Machine-learning estimates for known or invented materials (not simulated directly).

Compound	Space group	Functional	Remark	Result
amorphous As$_{0.53}$Se$_{0.34}$Sb$_{0.13}$	-	ML-HSE06	a learned potential made the glass	estimated gap without tail states 1.76 eV
BiGa$_{14}$Cu	P4/mmm	ML-r2SCAN	-	plasma frequency 8.22 eV